Estimates, from a fitted model

For each compound: ML-estimated Hill shear modulus [GPa]; ML-estimated incompressibility [gigapascals]
MnSi$_{2}$O$_{6}$: 60, 75
Fe5Ir0.85Pt0.15 [Cmmm]: 78, 170
La$_{1.63}$Y$_{0.37}$Zr$_{2}$O$_{7}$: 80, 170
Ni$_{2}$Mn$_{0.65}$In$_{1.35}$: 46, 120
ZrZn$_{3}$: 54, 100
P$_{8}$Au$_{5}$: 37, 100
VNbCr$_{2}$O$_{8}$: 77, 120
Al$_{0.744}$Rh$_{0.186}$B$_{2}$: 140, 190
KTbFeCuO$_{5}$: 52, 100
Ba$_{3}$HoSbO$_{3}$: 30, 54
CoNb [Im$\bar{3}$m, cubic]: 66, 210
Mn2CuB2: 110, 170
ZrYb$_{2}$: 16, 32
Mn$_{2}$NbZnAsS$_{9}$: 21, 36
Sm2CaAl2O7 [I4/mmm]: 110, 170
Al$_{0.89}$Zn$_{0.11}$: 33, 76
Ti$_{6}$AlAsN$_{4}$: 120, 200
TaGe$_{0.94}$Si$_{1.06}$: 130, 180
NaAlGe$_{3}$O$_{8}$: 38, 78
Al$_{0.31}$Ga$_{1.69}$O$_{3}$: 80, 190
Ge0.2Si0.8C [F-43m]: 190, 220
Na$_{9}$Al$_{3}$CdGeP$_{8}$: 20, 39
BaRhF$_{5}$: 24, 44
Al$_{2}$SiW$_{5}$: 130, 260